# Output of a DFT surrogate for known or invented materials

We ran ML-r2SCAN meta-GGA on a (301)-oriented surface of CaHg8 in I4/mmm, tetragonal and found that its vacuum work function is 3.8 eV.
When ZnTc2Pd2Pb2O12 in I-43m, cubic is calculated with ML-r2SCAN, averaged at 300 K, over all directions, the average hole effective mass is 4 mₑ.
We ran ML-r2SCAN+rVV10 with HSE06 band edges on tetragonal Sr2ZnN2(001) with a hexagonal Tl(10-10) overlayer (remark: this method failed a lab check) and found that its n-type barrier height is 0.7 eV.
We ran ML-r2SCAN+rVV10 on a dilute Ag solute in Bi in R-3m and found that its ΔH_sol (elemental solute reference) is 1.1 eV.
We ran ML-r2SCAN+rVV10 with HSE06 band edges on a film of Zr(0001) on CaO(001) (rock salt structure) and found that its n-type barrier height is 1.2 eV.
When the GaSb0.8125As0.1875/GaP0.4375As0.5625 heterojunction on a (001) GaAs substrate is calculated with ML-HSE06 + spin-orbit coupling (remark: this method failed a lab check), the conduction-band offset (second layer minus the first layer) is 0.1 eV.
We ran ML-r2SCAN meta-GGA on glassy Al0.64Si0.36O1.22N0.31 (remark: a learned potential made the glass) and found that its static dielectric constant ε0 is 8.
We ran ML-r2SCAN+rVV10 on Cs6LiCl5 in C2/m and found that its hole effective mass mh* is 5 mₑ.
When amorphous In55Sn32Mg13 oxide is calculated with ML-r2SCAN+rVV10 (remark: a learned potential made the glass), the modulus of elasticity in tension is 116 GPa.
We ran ML-r2SCAN+rVV10 with HSE06 band edges on hydrogen at an interstitial site in Tl2SeBr6 in P4/mnc, tetragonal (remark: further charges may be stable) and found that its E(+/0) - E_VBM is 1.5 eV.
We ran ML-HSE06 + spin-orbit coupling on the In0.25Ga0.75As0.75Sb0.25/Al0.75In0.25As heterojunction on a (001) InP substrate (remark: this method failed a lab check) and found that its conduction-band offset (second layer minus the first layer) is 0.6 eV.
When interstitial Zn in BMoRh2NO10 in Cmme (in the growth that favours it most) is calculated with ML-r2SCAN with HSE06 band edges (remark: further charges may be stable), the formation energy (EF = Eg/2) is 2.6 eV.
We ran ML-r2SCAN meta-GGA on Nd6UV2Ga2O20 in Immm, orthorhombic and found that its heat of formation is -3.2 eV/atom.
When the AlAs/Mg0.3125Hg0.6875S heterojunction on a (001) GaAs substrate is calculated with ML-HSE06 + spin-orbit coupling (remark: this method failed a lab check), the valence-band offset (first layer minus the second layer) is 0.5 eV.
When the Pb(110)–1L-Bi2Se3 interface is calculated with ML-r2SCAN+rVV10 with HSE06 band edges (remark: this method failed a lab check), the n-type barrier height is -0.8 eV.
When a-SiO2/SnO_x/a-HfO2 (3.6×10¹⁴ Sn atoms/cm² in the interlayer) is calculated with ML-r2SCAN meta-GGA (remark: a learned potential made the glass; this method failed a lab check; the HfO2 is largely crystalline), the Vt shift is -0.02 V.
We ran ML-r2SCAN+rVV10 on ZrZnBi2 in Pnma and found that its heat of formation is -0.3 eV/atom.
We ran ML-r2SCAN meta-GGA on Rb2La4O4Te3 in I4/mmm, tetragonal and found that its predicted band gap is 2.3 eV.
When the neutral nitrogen vacancy in MnTaN in P4/nmm, tetragonal (N-rich) is calculated with ML-r2SCAN meta-GGA, the defect formation enthalpy ΔHf is 2.6 eV.
When RuOs2IrB6 in P21/c is calculated with ML-r2SCAN meta-GGA, the predicted band gap is 0.0 eV.
We ran ML-r2SCAN meta-GGA on La3Ag4Al7 in C2/m, monoclinic and found that its bulk modulus B0 is 78 GPa.
When glassy Si0.7Y0.17La0.13O1.3N0.37 is calculated with ML-r2SCAN with HSE06's shift (remark: a learned potential made the glass; this method failed a lab check), the predicted Tauc-plot optical bandgap is 5.2 eV.
When AlP/Al0.25Ga0.75As0.5P0.5 on GaAs(001) is calculated with ML-HSE06 + spin-orbit coupling (remark: this method failed a lab check), the conduction-band offset (second layer minus the first layer) is 0.6 eV.
We ran ML-r2SCAN+rVV10 on glassy Al2O3–La2O3–TiO2 (57.3 mol% Al2O3, 24.5 mol% La2O3, 18.2 mol% TiO2) (remark: a learned potential made the glass) and found that its modulus of elasticity in tension is 110 GPa.
We ran ML-r2SCAN meta-GGA on Na2CaCeF8 in I-4m2, tetragonal and found that its hole effective mass mh* is 5 mₑ.
When the CaGeO3/LaSc0.5Al0.5O3 heterojunction on a (001) K0.5Ag0.5Ta0.75Sb0.25O3 substrate is calculated with an ML model of a dielectric-dependent hybrid + spin-orbit coupling (remark: this method failed a lab check), the conduction-band offset (second layer minus the first layer) is 2.9 eV.
When amorphous Si52Al41Y7 oxynitride with 15% N is calculated with ML-r2SCAN meta-GGA (remark: a learned potential made the glass), the ΔEf is -2.7 eV/atom.
When LaMo3Cu2 in P6/mmm, hexagonal is calculated with ML-r2SCAN meta-GGA, the bulk modulus B0 is 145 GPa.
When KCa2Ge3O8(OH) in P-1 is calculated with ML-r2SCAN meta-GGA, the predicted band gap is 4.2 eV.
We ran an ML model of a dielectric-dependent hybrid + spin-orbit coupling on the BiSc0.25Al0.75O3/YScO3 heterojunction on a (001) NdGaO3 substrate (remark: this method failed a lab check) and found that its conduction-band offset (second layer minus the first layer) is 2.9 eV.
We ran ML-r2SCAN meta-GGA on Pt3Al4 in R-3m, rhombohedral and found that its rigidity modulus is 60 GPa.
We ran ML-r2SCAN+rVV10 on a (311)-oriented surface of Lu2IrGe3 in Fmmm, orthorhombic and found that its vacuum work function is 4.2 eV.